ZrC/SiGe (110) Schottky contact / ML-r2SCAN with HSE06 band edges (remark: this method failed a lab check) / φ_Bn 0.6 eV